Rough figures, taken from calculations and perturbed at random

{"compound": "low quartz (SiO2)", "system": "Al substituting for Si immediately neighbouring interstitial F", "method": "approximate HSE06", "remark": "Al_Si–F_i can rearrange into a lower defect", "ε(-1/-2) − E_V [eV]": 3.33}
{"compound": "InGaZnO4", "space_group": "P2/m", "system": "N migration by the interstitial mechanism, ordered crystalline, charge +3", "method": "approximate HSE06", "energy barrier for diffusion (excluding formation) (along [0 1 0]) [eV]": 1.39}
{"compound": "C", "space_group": "Fd-3m", "system": "Mg_C-P_C pair", "method": "approximate HSE06", "binding energy associated with Mg_C(-1) + P_C(+1) → Mg_C–P_C(0) [eV]": 1.6}
{"compound": "monoclinic Ga2O3", "system": "Ge on Ga's site next to interstitial O", "method": "approximate HSE06", "fixed-charge binding energy for Ge_Ga(+1) + O_i(0) → Ge_Ga–O_i(+1) [eV]": 0.1}
{"compound": "bixbyite Sc2O3", "system": "1NN complex of the V_Sc defect with the Si_Sc substitutional defect", "method": "approximate HSE06", "binding energy for E_F pinned at the conduction band's bottom [eV]": 0.1}
{"compound": "LiTaO3", "system": "Ag(i) carrying total charge +2, rhombohedral, unpaired electrons: 1", "method": "approximate r2SCAN", "migration barrier (within the (0 0 1) plane) [eV]": 1.89}
{"compound": "bixbyite Y2O3", "system": "Ca occupying one Y site and substitutional F on the O site on neighbouring sites", "method": "approximate HSE06", "remark": "a level of Ca_Y–F_O(-1) may be missing", "transition level above valence band (-1/-2) [eV]": 5.64}
{"compound": "rutile SnO2", "system": "H at an interstitial site next to Ga substituting for Sn", "method": "approximate HSE06", "binding energy (Fermi level at the valence band's top) [eV]": 0.03}
{"compound": "monoclinic HfO2", "space_group": "P21/c", "system": "O at an interstitial site with one Si atom in place of a host Hf atom as its nearest neighbour", "method": "approximate HSE06", "remark": "some electrons of Si_Hf–O_i(-4) may be the host's own; Si_Hf–O_i(-4) may not be converged", "thermodynamic charge transition level (-2/-4) from the valence band [eV]": 4.97}
{"compound": "zinc-blende GaP", "space_group": "F-43m", "system": "Cd on the Ga sublattice adjacent to the V_P defect", "method": "approximate HSE06", "thermodynamic charge transition level (-1/-2) from the valence band [eV]": 2.04}
{"compound": "quartz-type GeO2", "system": "first-neighbour pair formed by Hf substituting for Ge and one Y atom in place of a host Ge atom", "method": "approximate HSE06", "remark": "Hf_Ge–Y_Ge(0) is lower with its parts further apart; the host may rearrange around Hf_Ge–Y_Ge(+1); a lower state of Hf_Ge–Y_Ge(+1) may be missing", "position of the +1/0 level above the VBM [eV]": 1.34}
{"compound": "wurtzite GaN", "space_group": "P63mc", "system": "F_i interstitial beside cadmium at a gallium site", "method": "approximate HSE06", "remark": "Cd_Ga–F_i can rearrange into a lower defect; F_i can rearrange into a lower defect", "neutral complex dissociation energy [eV]": 0.83}